Estimates for ideal, clean interfaces

SrPd5 (11-21) [P6/mmm] on a Mo5Si3 (101) [I4/mcm] substrate by surrogate r2SCAN+rVV10 => work of separation 4 J/m²
Pm-3m LaZn(110) on I-4 Ti3Ge(110) by surrogate r2SCAN+rVV10 => work of separation 2.3 J/m²
R3m ZrCl2(0001) on P42/mnm TiO2(110) by surrogate r2SCAN+rVV10 => work of separation 0.3 J/m²
PdSb2 (100) [Pa-3] on an YPd3 (100) [Pm-3m] substrate by surrogate r2SCAN+rVV10 => work of separation 2.6 J/m²
MnPt (001) [P4/mmm] on a CaMg2Bi2 (0001) [P-3m1] substrate by surrogate r2SCAN+rVV10 (remark: this method failed a lab check: work of separation) => work of separation 1.8 J/m²
Au (111) [Fm-3m] on a CaCd2As2 (0001) [P-3m1] substrate by surrogate r2SCAN+rVV10 (remark: this method failed a lab check: work of separation) => work of separation 1.3 J/m²
P4132 Ta3Al2C(100) on Ia-3 Lu2O3(100) by surrogate r2SCAN+rVV10 (remark: this method failed a lab check: work of separation) => work of separation 2.2 J/m²
LaRh2 (110) [Fd-3m] on a Si3N4 (10-10) [P31c] substrate by surrogate r2SCAN+rVV10 (remark: this method failed a lab check: work of separation) => work of separation 3.6 J/m²